Learned estimates of DFT results for materials that may not exist.

Na6NI3 (space group No. 73), I vacancy; ML-r²SCAN with HSE06 band edges (remark: further charges may be stable); acceptor level (0/-) above Ev: 2.27 eV
TiIr3 (space group No. 221); ML-r2SCAN (remark: without LO-TO splitting); highest phonon wavenumber at q = 0 (without LO–TO splitting): 217 cm⁻¹
HfTiTc (space group No. 74), (010) slab; ML-r2SCAN; γ_surf: 2.45 J/m^2
CuPd (110) on top of ThO2 (111); ML-r²SCAN+rVV10 with HSE06 band edges; n-type Schottky barrier: 2.87 eV
Cs2PtPo2 (space group No. 71); ML-HSEsol; predicted band gap: 1.20 eV
ThSbN (space group C2/m); ML-r²SCAN+rVV10; intraband plasma frequency: 3.17 eV
Mg in Al at 900 K; ML-r2SCAN; intergranular segregation free energy: -0.31 eV
Li16Ca6Pd7 (space group No. 225), (331) slab; ML-r2SCAN; γ_surf: 0.67 J/m^2